These notes report only estimates from a machine-learned model of what the named methods would give, not calculations or measurements. Some random noise has been added.

If ML-estimated HSE06 is used for the vacancy-centred As2Sn2V cluster in Si (Fd-3m) (remark: all defects neutral), the resulting cumulative binding energy is about 5.0 eV.
The ML-estimated HSE06 value of the defect-pair binding energy (all species neutral, positive for attraction) for substitutional S on the O site with B at an interstitial site as its nearest neighbour in cuprite Cu2O is about 0.0 eV.
The short answer is that the ML-estimated r2SCAN segregation energy for C at an interstitial site at the interface of amorphous AlO1.29N0.14 on Si(001) (remark: an idealized interface; a learned potential made the glass) is 0.40 eV.
Method: ML-estimated r2SCAN; property: separation energy per unit area (after relaxation, impurity kept on the side that minimizes the energy); structure: the In(101)/Sr-ended cubic perovskite-type SrVO3(001) stack with C impurities at 1.1e15 cm⁻² between the layers (remark: not checked against measurements); value: about 0.36 J/m².
As for substitutional Sb at the interface between VGe2 and SiGe(001) (remark: an idealized interface), the interfacial segregation energy (energy at the preferred interface site, taking the semiconductor interior as zero) with ML-estimated r2SCAN comes out at -1.08 eV.
Modelling the Na(110)/BaO(001) (rock salt structure) boundary decorated with 5.7 atoms/nm² of S (remark: this method failed a lab check: a work of adhesion's change between two substrates) with ML-estimated r2SCAN+rVV10, one finds that the relaxed interfacial work of separation is 0.28 J/m2.
Property: relaxed interfacial work of separation; system: a layer of Ir(001) on a substrate of anti-CdI2-type Nb2C(01-11) with O at a coverage of 1/2 ML sandwiched between them (remark: not checked against measurements); ML-estimated r2SCAN value: 0.9 J/m².
Going by ML-estimated HSE06, the total binding energy (neutral cluster relative to all its separate neutral parts, positive if bound) for a vacancy whose nearest neighbours include two N and one Te in Si should be 7.8 eV.
Result for the 1NN complex of Sb occupying one O site with the S-on-O substitution in hexagonal La2O3, ML-estimated HSE06 level, pair binding energy (neutral charge states, negative if unbound): about -0.76 eV.
